Approximate values: calculated results with some random noise added.

At the approximate r²SCAN level, the (+1/0) thermodynamic transition level above the valence band edge for C on Ga's site next to a vacancy of N in wurtzite GaN (P63mc) (remark: C_Ga–v_N can rearrange into a lower defect) is 2.68 eV.
Our approximate r²SCAN estimate of the (+3/+2) thermodynamic transition level above the valence band edge for a defect pair of N incorporated on the O sublattice and Ti incorporated on the Hf sublattice in HfSiO$_4$ (I4$_1$/amd) is about 0.00 eV.
Based on approximate PBE0, the (0/-1) thermodynamic transition level above the valence band edge for a defect pair of La incorporated on the Zr sublattice and Si incorporated on the Zr sublattice in m-ZrO$_2$ is estimated at about 1.7 eV.
For a system consisting of a defect pair of Zr incorporated on the Hf sublattice and Zr incorporated on the Hf sublattice in monoclinic HfO$_2$, the approximate HSE06 (0/-1) thermodynamic transition level above the valence band edge is about 5.3 eV.
If approximate PBE0 is used for Y on Hf's site next to interstitial H in HfZrO4 (Pc, an ordered alloy), the resulting (0/-2) thermodynamic transition level above the valence band edge is about 4.27 eV.
